Formula  Space group  System  Functional  Remark  Result
Rb₃Na₉Ta₃NbF₃₂  P-1  -  ML-DFT (r2SCAN)  -  bulk modulus B 31.2 GPa
Fe₃Ni₂₀B₆  Fm-3m  neutral point defect V_B, boron chemical potential at its upper limit  ML-DFT (r2SCAN)  -  ΔE_f 1.65 eV
In₀.₀₆₂₅Al₀.₈₁₂₅Ga₀.₁₂₅N–Al₀.₂₅Ga₀.₇₅N heterointerface, (10−10) orientation, at the in-plane lattice constant of GaN  -  -  ML-HSE06 + SOC  this method failed a lab check  conduction band lineup (Al₀.₂₅Ga₀.₇₅N measured from In₀.₀₆₂₅Al₀.₈₁₂₅Ga₀.₁₂₅N) -0.41 eV
Ti₃PdSi  Cmcm  -  ML-DFT (r2SCAN)  -  predicted energy band gap 0.00 eV
Ca4Nb2O9  P21/c  H on O's site, in the growth that favours it most  ML-r2SCAN with HSE06 band edges  further charges may be stable  formation energy with the Fermi level at midgap -0.16 eV
HgMoSPSe₂  P3m1  -  ML-r2SCAN+rVV10  -  predicted energy band gap 0.63 eV
monolayer PbI2 on Os(0001)  -  -  ML-r2SCAN+rVV10 with HSE06 band edges  this method failed a lab check  electron injection barrier 0.24 eV
ZnRuWO₆  P-31c  -  ML-DFT (r2SCAN)  -  electron band mass 3.8 m_e
La₆HgGe₂S₁₄  P3  -  ML-hybrid DFT (HSE06)  -  predicted energy band gap 2.64 eV
kesterite Ag₂ZnSnS₄  -  point defect Zn_Ag  ML-r2SCAN with HSE06 band edges  further charges may be stable  E(0/1+) - E_VBM 1.62 eV
HfV₂SiO₉(111) slab  P1  -  ML-r2SCAN+rVV10  -  E_surf 0.90 J m⁻²
In₄As₂Te₃  Imm2  -  ML-hybrid DFT (HSE06)  -  predicted energy band gap 0.59 eV
LiCrSi₂O₆(110) slab  C2/c  from the bulk band edges  ML-r2SCAN+U  -  ionization potential 7.04 eV
LaYRhCu  Amm2  -  ML-DFT (r2SCAN)  -  shear modulus 21.3 GPa
amorphous lanthanum hafnium aluminum silicon oxynitride (La₀.₇₂Hf₀.₁₄Al₀.₀₉Si₀.₀₅O₁.₃₄₆N₀.₁₆₆)  -  -  ML-r2SCAN+rVV10  a learned potential made the glass  modulus of elasticity in tension 87 GPa
Mo3Cr5  Cmmm  -  ML-DFT (r2SCAN)  -  predicted energy band gap 0.00 eV
LaCu4In8  I4/mmm  -  ML-DFT (r2SCAN)  -  predicted energy band gap 0.00 eV
monolayer BiOBr on ZrC(100)  -  -  ML-r2SCAN+rVV10 with HSE06 band edges  this method failed a lab check  electron injection barrier -0.47 eV
TlNdO₃  Ibca  -  ML-DFT (r2SCAN)  -  effective mass of holes 2.75 m_e
ScBO₃  R-3c  point defect Ge_B  ML-DD-RSH-CAM  further charges may be stable  E(0/1+) - E_VBM 5.79 eV
Ge3Br2Cl4  I-42d  -  ML-r2SCAN+rVV10  -  effective mass of holes 2.50 m_e
Sc₃AlZn₈  R3m  -  ML-DFT (r2SCAN)  -  bulk modulus B 93 GPa
a-In₀.₄₆Fe₀.₃₂Te₀.₂₂  -  -  ML-DFT (r2SCAN)  a learned potential made the glass  zero-frequency dielectric constant 24.6
Fe₄Ni₂Zn  Cmmm  -  ML-DFT (r2SCAN)  -  predicted energy band gap 0.00 eV